Machine-learning estimates for possibly hypothetical materials:

ML-r²SCAN+rVV10 run on AgPb2O2(001) surface [P21/c] finished: ionization potential (IP) = 4.42 eV
ML-HSE06 with spin–orbit coupling run on In0.5625Ga0.4375As0.875P0.125–GaSb heterointerface, (001) orientation, at the in-plane lattice constant of InAs (remark: this method failed a lab check) finished: conduction-band edge of GaSb above that of In0.5625Ga0.4375As0.875P0.125 = 0.79 eV
ML-HSE run on Sr3Nb2O8 [P21/c] finished: optical permittivity ε_opt = 3.21
ML-r²SCAN run on NaCoIF8 [I213] finished: hole effective mass mh* = 44 mₑ
ML-HSE06 with spin–orbit coupling run on GaSb–In0.1875Al0.25Ga0.5625As0.3125Sb0.6875 heterointerface, (110) orientation, at the in-plane lattice constant of InAs (remark: this method failed a lab check) finished: conduction-band edge of In0.1875Al0.25Ga0.5625As0.3125Sb0.6875 above that of GaSb = -0.21 eV
ML-GGA-PBEsol run on Sc2Mo3N4 [P-3m1] finished: bulk modulus K = 284 GPa
ML-r²SCAN+rVV10 run on Y5GeTe5(100) surface [C2/m] finished: γ_surf = 0.62 J/m^2
ML-r²SCAN+rVV10 run on Tl(0001) on Al-ended Ta2AlC(0001) (211 MAX structure) (remark: this method failed a lab check) finished: reversible work per unit area to separate the interface into two free surfaces = 1.49 J/m^2